Machine-learning estimates, not calculations

| formula | theory | W_sep [J/m^2] |
|---|---|---|
| MgCl2(0001) deposited on BiI3(0001) | ML-predicted r2SCAN+rVV10 | 0.16 |
| Ti3InN(111) deposited on V3B2(110) | ML-predicted r2SCAN+rVV10 | 4.88 |